Estimated by a model fitted to DFT

compound & space group & system & method & binding energy (positive if they attract) (Ag_Al(-1) + As_Al(+2) → Ag_Al–As_Al(+1)) [eV] \\
\hline
rhombohedral AlLaO3 & R-3c & As_{Al}-Ag_{Al} pair & estimated HSE & 0.52 \\